Learned estimates of DFT results for possibly hypothetical materials:

| formula | space group | system | method | remark | result |
|---|---|---|---|---|---|
| Fr5AgBi2 | F222 | - | ML-HSE | - | estimated energy gap 0.52 eV |
| Ba3Sr4Al9SnHg | No. 38 | - | ML-r²SCAN | - | ω_p 1.94 eV |
| La3InS6 | No. 36 | - | ML-r2SCAN and r2SCAN+rVV10 | - | ion-clamped dielectric constant 5.76 |
| Cu2RuGa | No. 221 | - | ML-r²SCAN | - | ω_p 5.34 eV |
| (100)-oriented KAg9Al2 surface | No. 141 | - | ML-RPBE | - | ΔE_H (RPBE) 0.01 eV |
| Nb2VCr2C5 | P63/mmc | - | ML-r²SCAN | - | rigidity modulus 186 GPa |
| CaO (100) on cubic ZrO2 (110) | - | - | ML-r2SCAN+rVV10 with HSE06 band edges | - | valence band discontinuity ΔE_v (positive if higher in the film) -0.01 eV |
| (010)-oriented Mg2AlGe2P5 surface | No. 20 | - | ML-r²SCAN | - | E_surf 0.84 J m-2 |
| (10-12)-oriented AlGe3Ga2 surface | No. 164 | - | ML-RPBE | - | ΔE_H (RPBE) -0.13 eV |
| Rb4Ca2Tl2CdSe2Cl8 | No. 2 | - | ML-r2SCAN+rVV10, averaged at 300 K | - | avg. m_h* 1.97 m₀ |
| TeH6Pb7Br2 | R-3c | - | ML-r2SCAN+rVV10 | - | valence-band hole effective mass 0.37 m₀ |
| KLa5V2O13 | No. 12 | - | ML-r2SCANh | - | ion-clamped dielectric constant 3.80 |
| (110)-oriented Sr8Al8O19 surface | No. 8 | - | ML-r²SCAN | - | E_surf 1.22 J m-2 |
| β-(In0.25Ga0.75)2O3/β-(In0.125Ga0.875)2O3 heterojunction on a (−201) β-Ga2O3 substrate | - | - | an ML model of a dielectric-dependent hybrid + spin-orbit coupling | this method failed a lab check | conduction band discontinuity ΔE_c (positive if higher in the second layer) 0.12 eV |
| Ba2AgPd4Nb3 | No. 115 | neutral vacant Pd site (Va(Pd)), Pd-rich limit | ML-r²SCAN | - | energy of formation 1.89 eV |
| Zr46Ge36Co18 metallic glass | - | - | ML-r²SCAN | a learned potential made the glass; the modulus is about 15% above a fully relaxed glass's | E 120 GPa |
| AgSbS2 | P21/c | (100) surface, from the bulk band edges | ML-HSE | - | ionization potential (IP) 5.69 eV |
| NiPdBr6 | No. 163 | - | ML-HSE | - | estimated energy gap 1.74 eV |
| PdAs2 (100)/BaNiO3 (10-10) contact | - | - | ML-r2SCAN+rVV10 with HSE06 band edges | this method failed a lab check | Φ_Bn 1.32 eV |
| Ga6CuPd3Pt6Rh2 | No. 72 | - | ML-r²SCAN | - | estimated energy gap 0.00 eV |
| Pt4Si5 | No. 11 | - | ML-r²SCAN | - | electron-phonon resistivity at 300 K 27.4 micro-ohm cm |
| Ca2SnO4 | P4322 | Ca migration by the vacancy mechanism, charge: 2, path: the easiest | ML-HSE06 on a learned potential's paths | - | activation barrier for hopping 0.80 eV |
| RbLuO2 (10-11) on top of NdBO3 (100), coincidence cell 2 | - | - | ML-r2SCAN+rVV10 | this method failed a lab check | work of separation per unit area 1.09 J m-2 |
| rhombohedral MoS2 (0001) on top of Si2N2O (110) | - | - | ML-r2SCAN+rVV10 | this method failed a lab check | work of separation per unit area 0.38 J m-2 |
| ordered Ba0.5Ca0.5Dy2O4 | No. 26 | - | ML-PBE0 | without LO-TO splitting | maximum zone-center phonon frequency (no LO-TO splitting) 632 1/cm |
| a-As20Sb10Te20W50 | - | - | ML-r2SCAN+rVV10 | a learned potential made the glass | per-atom formation energy 0.21 eV atom⁻¹ |
| Co3Ni2Pt3 | No. 71 | - | ML-r²SCAN | - | rigidity modulus 95 GPa |
| Sr3MoO6 | No. 4 | - | ML-r²SCAN | - | estimated energy gap 2.74 eV |
| La6ScSi2Ge2Pd3 | No. 160 | - | ML-r²SCAN | - | ω_p 1.61 eV |
| Ag3AlSe3 | No. 14 | - | ML-HSE | - | ion-clamped dielectric constant 6.99 |
| Ni2Sn12PdPt | No. 187 | - | ML-r²SCAN | - | ω_p 4.99 eV |
| (001)-oriented Co3PdCu4 surface | No. 123 | - | ML-r²SCAN | - | vacuum work function 4.60 eV |